Approximate values: calculated results with some random noise added.

Here the partition energy (inside Si less inside Si0.75Ge0.25) for Ga in place of Ge or Si at the interface of Si on Si0.75Ge0.25(001) (1.66×10¹⁴ per cm²) (remark: the alloy is an ordered stand-in) is given by approximate hybrid DFT (HSE06) as about 0.1 eV.
The predicted segregation energy from the bulk for the As dopant occupying Si site 1 in layer 1 of an amorphous Ti$_{0.50}$(Si,Ge)0.50 contact to Si$_{0.5}$Ge$_{0.5}$ (3 Ge and 1 Si nearest neighbors, sample 15), using approximate r2SCAN (Ansatz, on VASP's structure), is about -0.90 eV.
The approximate hybrid DFT (HSE06) value of the transition level below conduction band (-1/-2) for the Si-F pair (Si$_{\mathrm{Y}}$–F$_{\mathrm{O}}$) in cubic yttrium oxide is about 0.33 eV.
Approximate DFT (r2SCAN) puts the segregation energy (from the interior of Si) for O_i at the Ge/Si(110) heterointerface (sheet concentration of 0.8×10¹⁴ atoms/cm²) at -0.04 eV.
Next is the 2D heterostructure PbBi$_{2}$Te$_{4}$/WS$_{2}$ (remark: this method failed a lab check: barrier for holes), where approximate r2SCAN+rVV10 with HSE06 band edges puts the hole barrier from the lower sheet into the upper at about -0.1 eV.
Based on approximate r2SCAN+rVV10 with HSE06 band edges, the electron barrier for the β-NaFeO2-structured LiGaO$_{2}$ (100)–Sn (100) interface is estimated at about 1.4 eV.
The entry for the Ga$_{2}$AsP (112) [zincblende (110)]/YScO$_{3}$ (100) interface records the approximate r2SCAN+rVV10 with HSE06 band edges conduction offset (film less substrate) as -1.5 eV.
Approximate r2SCAN with HSE06 band edges electron barrier for a film of LaZn on 4H-SiC (000-1) (remark: this method failed its lab check): 2.00 eV.
For reference, the approximate hybrid DFT (HSE06) migration barrier (in all three dimensions) for As migration by the interstitial mechanism in Si (Fd-3m, diamond-cubic, charge -1) is about 0.9 eV.
